Surrogate-model predictions

## tetragonal diplatinum silicide (100)/rhombohedral PdCoO2(01-15)
surrogate r²SCAN+rVV10 results
work of separation: 2.4 J/m²